Within ML-r2SCAN meta-GGA, hexagonal La$_{2}$OsAs$_{2}$ (No. 194) is found to have a worst-axis ρ$_{0λ}$ of 62 ×10⁻¹⁶ Ω m².
CoCrN2 (P-421m) was studied in ML-r2SCAN meta-GGA, where its worst-axis ρ$_{0λ}$ equals 55 ×10⁻¹⁶ Ω m².
Within ML-r2SCAN meta-GGA, orthorhombic Ga$_{5}$In$_{2}$Sn (No. 55) is found to have a worst-axis ρ$_{0λ}$ of 9.1 ×10⁻¹⁶ Ω m².
Within ML-r2SCAN meta-GGA, orthorhombic Y$_{4}$AlMo$_{8}$ (No. 25) is found to have a worst-axis ρ$_{0λ}$ of 35.2 ×10⁻¹⁶ Ω m².
triclinic BaMg$_{2}$CuGe (No. 1) was studied in ML-r2SCAN meta-GGA, where its worst-axis ρ$_{0λ}$ equals 40.2 ×10⁻¹⁶ Ω m².
Within ML-r2SCAN+rVV10, rhombohedral CuTeSe (No. 160) is found to have a worst-axis ρ$_{0λ}$ of 14.9 ×10⁻¹⁶ Ω m².
Ga3PtP (Pmma) was studied in ML-r2SCAN meta-GGA, where its worst-axis ρ$_{0λ}$ equals 40.6 ×10⁻¹⁶ Ω m².
Within ML-r2SCAN meta-GGA, orthorhombic ScZnZr$_{2}$ (No. 25) is found to have a worst-axis ρ$_{0λ}$ of 32.2 ×10⁻¹⁶ Ω m².
Within ML-r2SCAN meta-GGA, Ba5Ca6Mg4Al21Ag6 (R-3m) is found to have a worst-axis ρ$_{0λ}$ of 64 ×10⁻¹⁶ Ω m².
Within ML-r2SCAN meta-GGA, tetragonal Ca$_{5}$Sr$_{2}$Sb (No. 140) is found to have a worst-axis ρ$_{0λ}$ of 75 ×10⁻¹⁶ Ω m².
tetragonal Mg$_{2}$Ga$_{2}$Sn (No. 127) was studied in ML-r2SCAN meta-GGA, where its worst-axis ρ$_{0λ}$ equals 10.3 ×10⁻¹⁶ Ω m².
hexagonal MgAuCo (No. 189) was studied in ML-r2SCAN meta-GGA, where its worst-axis ρ$_{0λ}$ equals 22.5 ×10⁻¹⁶ Ω m².
Within ML-r2SCAN meta-GGA, monoclinic Sr$_{5}$Ca$_{5}$Cr$_{2}$Ag$_{2}$ (No. 11) is found to have a worst-axis ρ$_{0λ}$ of 57 ×10⁻¹⁶ Ω m².
Within ML-r2SCAN meta-GGA, orthorhombic La$_{3}$AlGe$_{3}$ (No. 44) is found to have a worst-axis ρ$_{0λ}$ of 67 ×10⁻¹⁶ Ω m².
orthorhombic Y$_{2}$Zn (No. 63) was studied in ML-r2SCAN meta-GGA, where its worst-axis ρ$_{0λ}$ equals 31.0 ×10⁻¹⁶ Ω m².
tetragonal BaLa$_{2}$MgRh (No. 123) was studied in ML-r2SCAN meta-GGA, where its worst-axis ρ$_{0λ}$ equals 29.0 ×10⁻¹⁶ Ω m².
hexagonal Sc$_{6}$NiP$_{2}$ (No. 189) was studied in ML-r2SCAN meta-GGA, where its worst-axis ρ$_{0λ}$ equals 51 ×10⁻¹⁶ Ω m².
Within ML-r2SCAN+rVV10, rhombohedral Sc$_{5}$Bi$_{4}$Se (No. 166) is found to have a worst-axis ρ$_{0λ}$ of 49.4 ×10⁻¹⁶ Ω m².
Within ML-r2SCAN meta-GGA, orthorhombic Nb$_{2}$VGa$_{3}$ (No. 65) is found to have a worst-axis ρ$_{0λ}$ of 17.8 ×10⁻¹⁶ Ω m².
monoclinic ZnRuGa$_{2}$ (No. 14) was studied in ML-r2SCAN meta-GGA, where its worst-axis ρ$_{0λ}$ equals 102 ×10⁻¹⁶ Ω m².
orthorhombic Zr$_{9}$Al$_{3}$GaPt$_{3}$Rh$_{6}$Au$_{12}$ (No. 65) was studied in ML-r2SCAN meta-GGA, where its worst-axis ρ$_{0λ}$ equals 55 ×10⁻¹⁶ Ω m².
Within ML-r2SCAN meta-GGA, orthorhombic LaMg$_{7}$Al$_{5}$ (No. 44) is found to have a worst-axis ρ$_{0λ}$ of 21.0 ×10⁻¹⁶ Ω m².
monoclinic Ba$_{2}$Au$_{4}$InSc$_{3}$ (No. 12) was studied in ML-r2SCAN meta-GGA, where its worst-axis ρ$_{0λ}$ equals 51 ×10⁻¹⁶ Ω m².
Ta2Pd6GaAl (Cmm2) was studied in ML-r2SCAN meta-GGA, where its worst-axis ρ$_{0λ}$ equals 32.5 ×10⁻¹⁶ Ω m².